Machine-learning estimates, not calculations

{"formula": "α-Al2O3", "case": "Cl substituting for O adjacent to Be at a site normally held by Al", "xc": "surrogate HSE06", "binding energy for all-neutral constituents [eV]": 8.47}